{"formula": "a-Ca₂Nb₂O₇/InGaAs₂ stack", "xc": "ML-r2SCAN with hybrid band edges", "remark": "a learned potential made the glass; this method failed a lab check", "CBO (insulator − the semiconductor) [eV]": 2.26}
{"formula": "amorphous Ti₀.₆₉Al₀.₃₁O₀.₇₄N₀.₇₄", "xc": "ML-r2SCAN+rVV10", "remark": "a learned potential made the glass", "energy of formation ΔEf [eV per atom]": -2.34}